Approximate values from a learned model (not simulated directly):

| Formula | Symmetry | Method | Transverse elastic wave velocity v$_t$ [km s⁻¹] |
|---|---|---|---|
| TaAu$_3$Al$_2$ | No. 123 | ML-r2SCAN meta-GGA | 1.8 |
| Ti$_3$Mn$_9$Ni$_2$P$_8$ | No. 65 | ML-r2SCAN meta-GGA | 3.8 |
| V$_4$GaBiN$_2$ | No. 187 | ML-r2SCAN meta-GGA | 2.9 |
| Fe2NP | Pmc21 | ML-r2SCAN meta-GGA | 4.0 |
| Y5Se2O5 | C2/m | ML-r2SCAN meta-GGA | 3.1 |
| Nb$_2$LaSb$_3$ | No. 115 | ML-r2SCAN meta-GGA | 2.5 |
| La$_5$Cu$_4$Zn | No. 123 | ML-r2SCAN meta-GGA | 1.8 |
| PrBe$_{13}$ | No. 226 | ML-r2SCAN meta-GGA | 6.3 |
| Zr$_2$MoO$_6$ | No. 14 | ML-r2SCAN meta-GGA | 4.1 |
| MgPd$_6$Au | No. 123 | ML-r2SCAN meta-GGA | 1.9 |
| V$_4$MoSe$_9$S | No. 160 | ML-r2SCAN+rVV10 | 2.2 |
| MnAu$_5$Al | No. 123 | ML-r2SCAN meta-GGA | 1.4 |
| BaNi3Cu2 | P6/mmm | ML-r2SCAN meta-GGA | 2.4 |
| C$_4$H$_{10}$BrMgO$_3$ | No. 4 | ML-r2SCAN+rVV10 | 2.0 |
| Y$_2$IrAlH$_{12}$ | No. 160 | ML-r2SCAN meta-GGA | 2.9 |
| AgAsO$_3$ | No. 148 | ML-r2SCAN meta-GGA | 2.1 |
| CsPt2S3 | R-3m | ML-r2SCAN meta-GGA | 1.6 |
| Hf4YTe2S | P-6m2 | ML-r2SCAN meta-GGA | 2.4 |
| Mg$_5$Pt$_6$Sn | No. 65 | ML-r2SCAN meta-GGA | 2.4 |
| Cu$_2$GeTe$_3$ | No. 44 | ML-r2SCAN+rVV10 | 2.0 |
| PdPt$_4$Te$_8$ | No. 166 | ML-r2SCAN+rVV10 | 1.7 |
| ZrIrRh | No. 107 | ML-r2SCAN meta-GGA | 2.6 |
| InZrSnN | P-6m2 | ML-r2SCAN meta-GGA | 2.3 |
| Hf$_3$Ti$_4$Sn$_2$ | No. 12 | ML-r2SCAN meta-GGA | 2.5 |
| La$_5$AuIn$_4$ | No. 107 | ML-r2SCAN meta-GGA | 1.6 |
| YMn2GeN | #63 | ML-r2SCAN meta-GGA | 3.3 |
| Rb3LiU2Te6 | C2/m | ML-r2SCAN+rVV10 | 1.6 |
| Sr2Mg3Pd2 | C2/m | ML-r2SCAN meta-GGA | 2.2 |
| Sc2(TeO3)3 | P63/m | ML-r2SCAN meta-GGA | 1.9 |
| Ga$_3$AsP$_2$Se$_9$ | No. 12 | ML-r2SCAN+rVV10 | 1.5 |
| Hf3FeCo2 | Fd-3m | ML-r2SCAN meta-GGA | 2.4 |
| Ba$_3$Gd$_2$WO$_9$ | No. 164 | ML-r2SCAN meta-GGA | 3.0 |